Estimates from a network trained on simulations for known or invented materials

Formula & Symmetry & Theory & Bulk modulus [GPa] \\
\hline
cubic Zr32C31 & Pm-3m & ML-r²SCAN & 226 \\
Ba4Sr & I4/m & ML-r²SCAN & 9.1 \\